Learned estimates of DFT results for real and hypothetical materials (not simulated directly):

Calculations on the cubic TiIr3(100)/cubic MnS(100) interface with ML-r²SCAN+rVV10 (remark: this method failed a lab check) yield a work of separation of 2.84 J/m².
With ML-r²SCAN+rVV10, we obtain for the tetragonal ZrH2(101)/tetragonal Co2B(101) interface (remark: this method failed a lab check) a work of separation of 3.44 J/m².
Calculations on glassy Hf16.1Si7.9Zr5.1Y5.1O65.8 with ML-r²SCAN+rVV10 (remark: a learned potential made the glass) yield a formation energy of -3.56 eV/atom.
With ML-r2SCAN, we obtain for Zr dissolved in Pt at 500 K a free energy of segregation to grain boundaries of -0.21 eV.
With ML-r²SCAN+rVV10 with HSE06 band edges, we obtain for a cubic TaIr3(111)/orthorhombic BiVO4(010) Schottky contact (remark: this method failed a lab check) an electron barrier of 0.65 eV.
With ML-r²SCAN+rVV10, we obtain for Ba2SnS4 (barium tin sulfide) in Pna21 a bulk modulus of 35.3 GPa.
Calculations on glassy Si20.5Ti13.6O61.3N4.6 with ML-HSE06 (remark: a learned potential made the glass) yield a predicted gap with tail states of 3.77 eV.
Calculations on glassy Si0.435B0.565:H (38 at.% H, ρ = 2.522 g/cm³) with ML-r2SCAN (remark: a learned potential made the glass) yield a static dielectric constant of 16.0.
With ML-r2SCAN, we obtain for BaHg in C2 a phonon-limited resistivity at 300 K of 85 μΩ cm.
Calculations on the cubic Pd3Sn(111)/cubic LiBr(100) interface with ML-r²SCAN+rVV10 (remark: this method failed a lab check) yield a work of separation of 0.46 J/m².
With an ML model of the bands' velocities (r²SCAN, with PBEsol's spin-orbit correction), we obtain for Rh7Ca in Fm-3m a plasma energy in r2SCAN of 6.74 eV.
Calculations on the NbSe2–monolayer WSSe (Se side down) interface with ML-r²SCAN+rVV10 yield a unrelaxed work of separation of 0.32 J/m².
With an ML model of a dielectric-dependent hybrid + SOC, we obtain for a BiScO3/CaZrO3 heterostructure, pseudomorphic on NaTa0.25Sb0.75O3(001) (remark: this method failed a lab check) an electron barrier from the first layer into the second of 1.33 eV.
With ML-r2SCAN, we obtain for ScNiGa2 deposited on AlGaSb2(001) an interface energy of 0.67 J/m².
With ML-r2SCAN, we obtain for the (001) face of CaRhIrGe2 (calcium rhodium iridium germanide) in I-4m2 a work function of 2.20 eV.
With ML-r²SCAN+rVV10, we obtain for the Co(0001)–monolayer Bi2Se3 interface a unrelaxed work of separation of 1.94 J/m².